Machine-learning estimates, not calculations

{"compound": "polar orthorhombic HfO2", "system": "Re hopping between interstitial positions, q=+2", "method": "ML-DFT-r2SCAN", "migration barrier [eV]": 2.88}
{"compound": "monoclinic ZrO2", "system": "Si hopping between interstitial positions, q=-2", "method": "estimated DFT-r2SCAN", "migration barrier [eV]": 2.01}
{"compound": "fluorite-type CoSi2", "system": "vacancy-mediated Hf diffusion on the Co sublattice", "method": "ML-DFT-r2SCAN", "migration barrier [eV]": 2.75}
{"compound": "hexagonal BN", "system": "Re hopping between interstitial positions, q=+1", "method": "surrogate DFT-r2SCAN", "migration barrier [eV]": 0.59}